PSeYZn [P3m1, no. 156] | ML-DD-r²SCANH with spin-orbit coupling | estimated E_g: 1.81 eV
Cu3Ag5Te2S4 [Pmmn] | ML-r2SCAN | bulk modulus: 60 GPa
a-Al0.73Si0.24Ta0.03O1.65 | ML-HSE06 (remark: a learned potential made the glass) | estimated E_g including tail states: 5.43 eV
Al3BO6 [P-1, no. 2], paired Al-on-B and B-on-Al antisites, charge: 0 | ML-r2SCAN | swap energy ΔE_swap for two nearby atoms: 0.98 eV
Zr3Ru/a-SiO2 interface | ML-r2SCAN (remark: a learned potential made the glass) | work of adhesion W_ad for rigid separation: 2.78 J/m2
CaP2Si [I-42d, no. 122] | ML-r2SCAN (remark: without LO-TO splitting) | top zone-centre optical mode: 500 1/cm
As3B4P [Pc, no. 7] | ML-r2SCAN | formation energy: -0.20 eV/atom
BaHg2Os6Sc6SrTi2 [P4mm, no. 99] | ML-r2SCAN | formation energy: -0.53 eV/atom
MgNbO6Ru [P4_2nm, no. 102], neutral vacancy on the O sublattice, O-rich | ML-r2SCAN | formation energy: 2.86 eV
crystalline HfMgN2/a-HfO2 interface | ML-r2SCAN (remark: a learned potential made the glass) | work of adhesion W_ad for rigid separation: 2.45 J/m2
Ba3Lu2O9W [P-3m1, no. 164], C replacing O | ML-r²SCAN with HSE06 band edges (remark: further charges may be stable) | transition level ε(0/-1) measured from the VBM: 2.51 eV
a-SrSiMgOxNy (Sr:Si:Mg = 54:26:20, O:N = 73:27) | ML-r2SCAN (remark: a learned potential made the glass) | estimated E_g including tail states: 2.26 eV
Cu2GeS2Te [Imm2, no. 44], La replacing Cu | an ML model of the study of a defect (r²SCAN, against HSE06's band edges) (remark: further charges may be stable) | mid-gap defect formation energy in the most favourable chemical-potential limit: 2.87 eV
Lu on ZnO(000-1) | ML-r²SCAN with HSE06 band edges (remark: this method failed a lab check) | electron barrier height: -0.08 eV
Ag3Cu2Zn7 [P2/m, no. 10] | ML-r2SCAN | modulus of rigidity: 34.6 GPa
In0.5Ga0.5As0.9375Sb0.0625/AlAs0.3125P0.1875Sb0.5 on InAs(001) | ML-HSE06 with spin–orbit coupling (remark: this method failed a lab check) | conduction band offset of AlAs0.3125P0.1875Sb0.5 with respect to In0.5Ga0.5As0.9375Sb0.0625: 0.85 eV
Ba4BeSe5 [I-4m2, no. 119], Se-on-Ba antisite defect | ML-HSE06 (remark: further charges may be stable) | transition level ε(0/-1) measured from the VBM: 1.42 eV
LiPF6·H2O [Imma, no. 74] | ML-r2SCAN (remark: without LO-TO splitting) | top zone-centre optical mode: 3546 1/cm
SrSiSn2Te5O22 [C2/c] | ML-r2SCAN | r2SCAN electronic dielectric constant: 3.65
Cd3Fe2O12Si3 [Ia-3d, no. 230], neutral vacancy on the Fe sublattice, Fe-rich | ML-r2SCAN | formation energy: 8.84 eV
As3Hf16Li4N8P [Amm2, no. 38] | ML-r2SCAN | estimated E_g: 0.00 eV
Ca on amorphous Al2O3 with 2 O/nm² between them | ML-r2SCAN (remark: a learned potential made the glass; this method failed a lab check) | effective metal work function: 3.21 eV
BaSn0.5Ge0.5O3/AgNbO3 on LaAl0.5Ga0.5O3(001) | an ML model of a dielectric-dependent hybrid with spin–orbit coupling (remark: this method failed a lab check) | valence band offset of BaSn0.5Ge0.5O3 with respect to AgNbO3: -1.10 eV
P6_3/mmc Tc(10-11) contact to P-3m1 MgO2H2(0001) | ML-r²SCAN+rVV10 with HSE06 band edges (remark: this method failed a lab check) | electron barrier height: 3.32 eV
Al2As [P-31m, no. 162] | ML-PBEsol | modulus of rigidity: 26.9 GPa
Dy2I7Na [P2_1/c, no. 14] | ML-HSE06 (remark: 4f levels left out) | estimated E_g: 3.66 eV
K6O23Si10 [P-62m, no. 189] | ML-r2SCAN | hole effective mass: 6.4 m_e
As6Bi2Hg3KSn6 [R-3m, no. 166] | ML-r²SCAN+rVV10 | bulk modulus: 34.1 GPa
AlHo3N(111) surface [Pm-3m, no. 221] | ML-r2SCAN | specific surface energy: 1.63 J/m2
P6_3/mmc BN(0001)/P-3m1 BaMg2Bi2(0001) stack | ML-r²SCAN+rVV10 with HSE06 band edges | valence band offset of BN with respect to BaMg2Bi2: -3.57 eV
Ti6NiAl5 [Cmmm] | ML-r2SCAN | estimated E_g: 0.00 eV
Fe4MnN4O [Cmc2_1, no. 36] | ML-r²SCAN+rVV10 | bulk modulus: 131 GPa